Neural-network predictions (not simulated directly):

O-terminated diamond(100)–PtSb interface by ML-DFT (r2SCAN) => interfacial energy σ -0.82 J/m^2
3C-SiC(110)–NiSi2 interface by ML-DFT (r2SCAN) => interfacial energy σ 1.98 J/m^2
AlGaSb2(110)–Ti2Ga interface by ML-DFT (r2SCAN) => interfacial energy σ 0.78 J/m^2
V3Si on AlGaN2(000-1) by ML-DFT (r2SCAN) => interfacial energy σ 0.73 J/m^2
3C-SiC(110)–Zr2Cu interface by ML-DFT (r2SCAN) => interfacial energy σ 1.13 J/m^2
CdZnTe2(001)–VRh interface by ML-DFT (r2SCAN) => interfacial energy σ 0.83 J/m^2
Si(111)–Hf5Si3 interface, with segregated W by ML-DFT (r2SCAN) => interfacial energy σ 0.85 J/m^2
CdTe(001)–Pt2Ga3 interface by ML-DFT (r2SCAN) => interfacial energy σ 0.74 J/m^2
Ge(111)–ZrRu2 interface by ML-DFT (r2SCAN) => interfacial energy σ 0.20 J/m^2
3C-SiC(100)–ScNiSi interface by ML-DFT (r2SCAN) => interfacial energy σ 1.94 J/m^2
Si(100)–ZrPd3 interface by ML-DFT (r2SCAN) => interfacial energy σ 0.71 J/m^2
InAs(100)–RhGa interface by ML-DFT (r2SCAN) => interfacial energy σ 0.93 J/m^2
MgCu2 on Si(111) by ML-DFT (r2SCAN) => interfacial energy σ 0.56 J/m^2
CdS(000-1)–ZrCr2 interface by ML-DFT (r2SCAN) => interfacial energy σ -0.79 J/m^2
AlP(001)–Ni2P interface by ML-DFT (r2SCAN) => interfacial energy σ 0.98 J/m^2
Si(100)–NiSb interface, with segregated Sb by ML-DFT (r2SCAN) => interfacial energy σ 0.74 J/m^2
Eu on Ga2AsSb(110) by ML-DFT (r2SCAN) => interfacial energy σ -2.85 J/m^2
Ge(100)–ScPt interface by ML-DFT (r2SCAN) => interfacial energy σ 0.52 J/m^2
PtSn2 on 4H-SiC(0001) by ML-DFT (r2SCAN) => interfacial energy σ 1.49 J/m^2
NbGe2 on BeTe(110) by ML-DFT (r2SCAN) => interfacial energy σ 1.21 J/m^2
InAlP2(110)–Sm interface by ML-DFT (r2SCAN) => interfacial energy σ -2.95 J/m^2
4H-SiC(000-1)–BaSi6 interface by ML-DFT (r2SCAN) => interfacial energy σ 1.16 J/m^2
ZnS(110)–Nb3Au2 interface by ML-DFT (r2SCAN) => interfacial energy σ 0.66 J/m^2
GaAs(100)–Ir2P interface by ML-DFT (r2SCAN) => interfacial energy σ 0.94 J/m^2
6H-SiC(000-1)–HfCo2 interface by ML-DFT (r2SCAN) => interfacial energy σ 1.40 J/m^2
6H-SiC(0001)–TiPt8 interface by ML-DFT (r2SCAN) => interfacial energy σ 0.03 J/m^2
c-BN(001)–Sr5Ge3 interface by ML-DFT (r2SCAN) => interfacial energy σ 3.65 J/m^2
GaSb(100)–NbGe2 interface by ML-DFT (r2SCAN) => interfacial energy σ 1.18 J/m^2
Cd2SeTe(110)–HfRh3 interface by ML-DFT (r2SCAN) => interfacial energy σ 0.77 J/m^2
ZnO(10-10)–Ru2Si interface by ML-DFT (r2SCAN) => interfacial energy σ 1.43 J/m^2
Cr on AlSb(001) by ML-DFT (r2SCAN) => interfacial energy σ 1.59 J/m^2
BP(110)–HfGe interface by ML-DFT (r2SCAN) => interfacial energy σ 1.22 J/m^2